Machine-learning estimates, not calculations

Crystal & Case & Method & Remark & Transition level above valence band (-2/-3) [eV] \\
\hline
monoclinic HfO2 & nearest-neighbor pair of an O vacancy and an As_O substitution & ML-HSE06 & shallow levels aren't counted & 5.59 \\